Estimates from a network trained on simulations for known or invented materials.

We ran ML-r2SCAN+rVV10 on the orthorhombic K2AgAlP2(021) surface (Ibam) and found that its occupied surface-state energy relative to the VBM is 0.137 eV.